{"formula": "Ga₀.₇₅In₀.₂₅P/Al₀.₈₇₅In₀.₁₂₅P interface, coherently strained to (001)-oriented AlAs", "xc": "ML-HSE06 with spin–orbit coupling", "remark": "this method failed a lab check", "electron barrier from the first layer into the second [eV]": -0.40}
{"formula": "MnW₅(PO₄)₆", "sg": "P1", "xc": "ML-r²SCAN+U", "formation energy [eV/atom]": -2.22}
{"formula": "magnesium molybdate", "sg": "Pnma", "xc": "ML-HSE06 hybrid DFT", "estimated band gap [eV]": 5.46}
{"formula": "AuAl₃₁O₄₈", "sg": "R3", "xc": "ML-r2SCAN meta-GGA", "electronic permittivity by r2SCAN": 3.54}
{"formula": "K3BaNi8P15", "sg": "I4/mmm", "xc": "ML-r2SCAN meta-GGA", "bulk modulus [GPa]": 83}
{"formula": "BaSiP2Se8", "sg": "P-3", "xc": "ML-HSE06 hybrid DFT", "estimated band gap [eV]": 1.60}
{"formula": "monolayer MoSi₂N₄/TiTe₂", "xc": "ML-r²SCAN+rVV10 with HSE06 band edges", "remark": "this method failed a lab check", "electron barrier [eV]": 1.36}
{"formula": "ordered Ba₃Sb₁.₅P₀.₅", "sg": "P2₁/c", "xc": "ML-r²SCAN+rVV10", "hole mass [m_e]": 3.13}
{"formula": "amorphous Zr48B43W9 oxynitride with 39% N", "xc": "ML-r²SCAN+rVV10", "remark": "a learned potential made the glass", "density [g/cm³]": 4.83}
{"formula": "Cr₂AlC(0001) deposited on Nb₂O₅(100)", "xc": "ML-r²SCAN+rVV10", "remark": "this method failed a lab check", "work of separation [J/m²]": 2.93}
{"formula": "ZrZnAl2", "sg": "P4/mmm", "case": "(111) surface", "xc": "ML-r2SCAN meta-GGA", "surface energy [J/m2]": 1.70}
{"formula": "crystalline Ti₃Zr–a-HfO₂ interface, with 4.5 O/nm² at the interface", "xc": "ML-r2SCAN meta-GGA", "remark": "a learned potential made the glass", "unrelaxed work of separation [J/m²]": 3.88}
{"formula": "amorphous Ge71Ta18Ba11 oxide", "xc": "ML-r²SCAN+rVV10", "remark": "a learned potential made the glass", "Young's modulus [GPa]": 59}
{"formula": "Y6Te2As", "sg": "P-62m", "xc": "ML-r2SCAN meta-GGA", "formation energy [eV/atom]": -1.06}
{"formula": "cubic La₂O₃(110)/InGaO₃(112̄0) interface", "xc": "ML-r²SCAN+rVV10 with HSE06 band edges", "valence offset (film less substrate) [eV]": 0.25}
{"formula": "Mg₂Al₃Zn₂Ga₅O₁₆", "sg": "R3m", "xc": "ML-HSE06 hybrid DFT", "electronic permittivity": 3.32}